Estimates, from a fitted model

Columns: ML-estimated refraction index; ML-estimated band gap [eV]; ML-estimated electronic dielectric constant; ML-estimated atomic volume [Å³]; ML-estimated shear modulus [GPa]
SrSnP2: 3.15, 1.4, 8.9, 26.7, 22.9
Cl21SbTe3Tl6: 2.08, 2.4, 4.28, 29.2, 7.7
TlSnF5 (space group P21/c): 1.57, 5.1, 2.51, 16.29, 12.9
BaGeO8Te2: 1.90, 3.5, 3.76, 14.36, 40.6
Cr3Ni2O12Rb2: 1.95, 1.6, 3.74, 15.39, 21.5
O9Si3SrTi: 1.73, 4.4, 3.00, 12.69, 61
Rb2.25Cs0.75LaCl6: 1.55, 6.5, 2.45, 37.5, 7.1
Br6H8N2Sn: 1.82, 2.9, 3.20, 17.50, 6.5
K3RhO8: 1.84, 1.6, 3.30, 15.06, 14.9
Co2Cs2O12S3 (space group P213): 1.60, 3.9, 2.61, 15.17, 21.8
Cu(NH3)2Br2: 1.82, 2.7, 3.21, 12.46, 8.6
C4HgMnN4: 1.67, 4.4, 2.93, 18.55, 7.8
Cl2CuH4Pb2S4 (space group P4mm): 2.31, 1.8, 5.1, 19.06, 11.2
As4O4 (space group Pmna): 2.10, 3.2, 4.38, 17.26, 11.4
Cu1.6Bi0.4O: 3.13, 1.3, 8.7, 14.55, 16.4
As3BrC3EuNO13: 1.68, 2.8, 2.86, 15.89, 15.6
Sn0.75Si0.25Te2: 3.61, 0.50, 12.3, 33.3, 11.5
F2Mg3O4Sn: 1.69, 5.3, 2.76, 10.91, 73
H4MgO10P2Sr2 (space group P-1): 1.64, 7.4, 2.75, 10.39, 41.4
BF2KMg2O3: 1.46, 7.7, 2.10, 13.04, 33.6
Br3H4NPb: 2.02, 3.3, 3.94, 18.79, 7.6
Cl7RbTl2: 1.75, 3.3, 3.12, 30.3, 5.8
Ge2OSb2 (space group Cmc21): 3.67, 0.9, 11.9, 24.6, 16.0
NaAlS2: 1.98, 4.3, 3.83, 22.0, 15.2
Co3Ir3S2O2F13: 1.79, 2.4, 3.16, 13.18, 25.0
Cl8RuSr2: 1.85, 1.7, 3.47, 25.8, 10.4
CoZn2F7 (space group P21/c): 1.54, 4.1, 2.31, 11.57, 36.6
BaBr3H4NaS2: 1.78, 4.8, 3.15, 22.2, 6.8
LaO3Tb: 2.08, 5.2, 4.22, 15.37, 67
NaNiCl3: 1.71, 3.3, 2.90, 21.7, 10.9
GdH2MgO5Sn: 1.87, 4.4, 3.59, 10.65, 56
CuGa0.97Bi0.03S2: 2.70, 2.4, 6.6, 18.91, 35.6